Every entry in this file is a machine-learned estimate of what the listed functional would return, not a calculated or measured result. Some random noise has been added.

The value we adopt for the estimated r²SCAN relaxed separation work (lower of the values for leaving the impurity on the film or on the substrate) of TiN(001) bonded to TaSi2(10-11) with Cl at an areal density of 11.7 nm^-2 in between (remark: not checked against measurements) is 0.84 J/m^2.
Estimated relaxed separation work for the Pb(001)/TaN-terminated ε-TaN-type TaN(11-21) interface after the addition of S at 3.8 atoms per nm² (remark: not checked against measurements) (estimated r²SCAN): about 0.61 J/m^2.
The predicted interfacial work of separation for the Ag(111)/ReB2(11-20) interface after the addition of 1/3 ML of S (remark: this method has passed no lab check, and failed one on pairs that react), using estimated r²SCAN+rVV10, is 1.1 J/m^2.
The short answer is that the estimated r²SCAN+rVV10 work of adhesion (energy per area to part the interface into relaxed surfaces, leaving the impurity where the energy is lower) for an overlayer of CuZn(110) on MoB2(01-12) with 3/4 ML of H at the buried interface (remark: this method has passed no lab check, and failed one on pairs that react) is about 1.4 J/m^2.
What does estimated r²SCAN give for the interfacial work of separation of Ag(111) on Ti-terminated Ti5Si3(10-11) with O at 0.71 monolayer coverage where the two meet (remark: not checked against measurements)? about 0.5 J/m^2.
